Compound  Symmetry  Functional  Remark  Predicted minimum direct band gap [eV]
PbOS  No. 147  ML-r2SCAN+rVV10  -  1.43
K4Na2Cu3N3  I4mm  ML-HSE06 hybrid DFT  -  1.53
Bi2OSe2  No. 36  ML-r2SCAN meta-GGA  -  1.40
Cs2CuCaI6  P4/nmm  ML-HSE06 hybrid DFT  -  1.01
Ho6CrI10  P-1  ML-HSE06 hybrid DFT  4f levels left out  0.88
SiGeP2S6  No. 163  ML-HSE06 hybrid DFT  -  2.18
CdZnTeSe  No. 160  ML-HSE06 hybrid DFT  -  1.51
Ba2AgO2(TeO4)  Cmc21  ML-HSE06 hybrid DFT  -  1.78
BaCa2WN4  No. 31  ML-r2SCAN meta-GGA  -  2.99
Cr4In3GaS12  R-3  ML-r2SCAN+rVV10  -  1.43
Li2ScZnSiAsO8  P1  ML-r2SCAN+rVV10  -  3.98
Cs4Mg3Ni3S8  No. 229  ML-r2SCAN+rVV10  -  1.10